Machine-learning estimates for possibly hypothetical materials.

Compound  Space group  Theory  Colour CIELAB (L*)
Ba2Ra2Co12IF  R3m  ML-DFT-r2SCAN  73.7